A fitted model's guesses for real and hypothetical materials (not first-principles results).

Calculations on orthorhombic La₂Mo₃O₁₂ [Pbcn, orthorhombic] with ML-r2SCAN meta-GGA yield an electronic contribution to the dielectric constant of 2.91.

Calculations on trigonal CoB₄O₆F₂ [P-3, trigonal] with ML-r2SCAN+U and HSE06 yield an electronic contribution to the dielectric constant of 2.57.